ML-HSE06 hybrid DFT predicts that K2NaVO6 (Fm-3m) has an estimated electronic band gap of 3.41 eV.
ML-GW (G0W0 from r²SCAN) gives Ta$_3$ZrO$_6$ (R-3, No. 148) an estimated electronic band gap of 1.98 eV.
ML-HSE06 hybrid DFT gives PRhAuS2N (Cm) an estimated electronic band gap of 1.17 eV.
ML-HSE06 hybrid DFT predicts that Ba$_2$Ni$_3$O$_8$ (C2/m, No. 12) has an estimated electronic band gap of 2.20 eV.
ML-HSE06 hybrid DFT predicts that BiFeMn$_4$As$_2$ (Pnnm, No. 58) has an estimated electronic band gap of 0.00 eV.
ML-HSE06 hybrid DFT predicts that ZnAg$_2$GeTe$_2$Se$_2$ (C2, No. 5) has an estimated electronic band gap of 0.84 eV.
ML-HSE06 hybrid DFT predicts that NpRa$_2$K$_3$Se$_6$ (C2/m, No. 12) has an estimated electronic band gap of 1.30 eV.
ML-HSE06 hybrid DFT gives LaTeMoRhO$_8$ (P2$_1$2$_1$2$_1$, No. 19) an estimated electronic band gap of 3.37 eV.